Task: estimate the ML-r²SCAN+rVV10 result for the (100) ScGa₁₂ surface (space group No. 225).
Answer: work function 4.34 eV